Surrogate-model predictions for real and hypothetical materials:

| Crystal | Space group | System | Theory | Remark | Result |
|---|---|---|---|---|---|
| Ba3ErYSe6 | R-3c | - | ML-r²SCAN+rVV10 | - | hole mass 1.07 m_0 |
| cubic NaCl(100)/orthorhombic In₄Te₃(010) heterostructure | - | - | ML-r²SCAN+rVV10 with HSE06 band edges | - | valence-band offset (film minus the substrate) -3.44 eV |
| amorphous As36Te64 | - | - | ML-r²SCAN+rVV10 | a learned potential made the glass | per-atom formation energy 0.13 eV atom⁻¹ |
| BaZn₂P₂ | C2/c | - | ML-r²SCAN | - | bulk modulus 61 GPa |
| 4H-SiC(0001̄) with an Er₅Ga₃ overlayer | - | - | ML-r²SCAN with HSE06 band edges | this method failed a lab check; 4f levels left out | Schottky barrier Φ_n 1.83 eV |
| RuAl(110) on Pt2Si(100) (ThH2 structure) | - | - | ML-r²SCAN+rVV10 | this method failed a lab check | W_sep 3.73 J/m² |
| SrIn₂GeS₆ | P1 | neutral sulfur vacancy, under sulfur-rich conditions | ML-r²SCAN | - | formation energy 1.51 eV |
| KSbO₃/LaAl₀.₇₅Y₀.₂₅O₃ interface on a (001) KTaO₃ substrate | - | - | an ML model of a dielectric-dependent hybrid+SOC | this method failed a lab check | valence-band offset (first layer minus the second layer) -0.38 eV |